Values estimated by a neural network for materials that may not exist:

Calculations on orthorhombic LaHo₂Ni₃Bi₃ in Imm2 with ML-r2SCAN yield an absorption cross section per particle volume (C_abs/V) for a small sphere immersed in water, 700 to 1350 nm of 3.45 μm²/μm³.

Calculations on MgIr4Ga11 in P2/m with ML-r2SCAN yield an absorption cross section per particle volume (C_abs/V) for a small sphere immersed in water, 700 to 1350 nm of 5.38 μm²/μm³.

Calculations on TaAl in Fd-3m with ML-r2SCAN yield an absorption cross section per particle volume (C_abs/V) for a small sphere immersed in water, 700 to 1350 nm of 3.80 μm²/μm³.

With ML-r2SCAN, we obtain for YMn2V2Co8Pd3 in Pmmn an absorption cross section per particle volume (C_abs/V) for a small sphere immersed in water, 700 to 1350 nm of 3.51 μm²/μm³.

Calculations on ZrIr6Zn5 in Cmmm with ML-r2SCAN yield an absorption cross section per particle volume (C_abs/V) for a small sphere immersed in water, 700 to 1350 nm of 7.54 μm²/μm³.

With ML-r2SCAN, we obtain for rhombohedral LiCa₄In₃ in R32 an absorption cross section per particle volume (C_abs/V) for a small sphere immersed in water, 700 to 1350 nm of 6.12 μm²/μm³.

With ML-r2SCAN, we obtain for Sc2Au2Mg in P42/mnm an absorption cross section per particle volume (C_abs/V) for a small sphere immersed in water, 700 to 1350 nm of 5.32 μm²/μm³.

With ML-r2SCAN, we obtain for orthorhombic TaVMo₃ in Cmcm an absorption cross section per particle volume (C_abs/V) for a small sphere immersed in water, 700 to 1350 nm of 3.64 μm²/μm³.

With ML-r2SCAN, we obtain for orthorhombic Th₁₀Ti₅As₉ in Imm2 an absorption cross section per particle volume (C_abs/V) for a small sphere immersed in water, 700 to 1350 nm of 5.22 μm²/μm³.

With ML-r2SCAN, we obtain for orthorhombic ScNi₂Rh in Pmma an absorption cross section per particle volume (C_abs/V) for a small sphere immersed in water, 700 to 1350 nm of 4.29 μm²/μm³.

Calculations on cubic TiMnIr₂ in Fm3̄m with ML-r2SCAN yield an absorption cross section per particle volume (C_abs/V) for a small sphere immersed in water, 700 to 1350 nm of 3.35 μm²/μm³.

Calculations on orthorhombic CaMnGa₄ in Pmma with ML-r2SCAN yield an absorption cross section per particle volume (C_abs/V) for a small sphere immersed in water, 700 to 1350 nm of 3.93 μm²/μm³.

Calculations on hexagonal MgPd₄Zn₈ in P6̄m2 with ML-r2SCAN yield an absorption cross section per particle volume (C_abs/V) for a small sphere immersed in water, 700 to 1350 nm of 2.68 μm²/μm³.

Calculations on monoclinic Au₃Pt₈Ga₃ in C2/m with ML-r2SCAN yield an absorption cross section per particle volume (C_abs/V) for a small sphere immersed in water, 700 to 1350 nm of 4.08 μm²/μm³.

Calculations on orthorhombic SrAgAl in Cmcm with ML-r2SCAN yield an absorption cross section per particle volume (C_abs/V) for a small sphere immersed in water, 700 to 1350 nm of 6.26 μm²/μm³.

With ML-r2SCAN, we obtain for tetragonal Ca₂Ni₄InAs₃ in P4̄m2 an absorption cross section per particle volume (C_abs/V) for a small sphere immersed in water, 700 to 1350 nm of 8.03 μm²/μm³.